formula & theory & mass per unit volume [g cm⁻³] \\
\hline
amorphous Se61Y28Ti11 oxynitride with 7% N & an ML model of a learned potential & 4.13 \\
amorphous titanium silicon oxide (Ti₀.₅₉Si₀.₄₁O₂) & an ML model of a learned potential & 3.18 \\
a-Ge–Si–S (11 at.% Ge, 23 at.% Si and 66 at.% S) & an ML model of a learned potential & 1.81 \\
a-Ge–Si–Te–Se (35 at.% Ge, 8 at.% Si, 29 at.% Te and 28 at.% Se) & an ML model of a learned potential & 4.66 \\
amorphous silicon magnesium oxide (Mg/(Si+Mg) = 0.13) & an ML model of a learned potential & 2.25 \\
amorphous As53Ga12Se35 & an ML model of a learned potential & 4.56 \\
a-Ga–Ge–S (17 at.% Ga, 20 at.% Ge and 63 at.% S) & an ML model of a learned potential & 3.00 \\
amorphous titanium silicon oxide (Ti₀.₅₇Si₀.₄₃O₂) & an ML model of a learned potential & 3.12 \\